Rough figures, taken from calculations and perturbed at random

We ran approximate HSE06 on a complex of Mg substituting for Hf and Sc substituting for Hf in polar orthorhombic HfO2 and found that its ε(0/-1) − E_V is 0.89 eV.

When fluorine on the oxygen site paired with substitutional tin on the silicon sublattice in alpha-quartz SiO2 (space group P3221) is calculated with approximate HSE06 (remark: the host may rearrange around F_O–Sn_Si(-1)), the thermodynamic 0/-1 level above the valence band is 4.2 eV.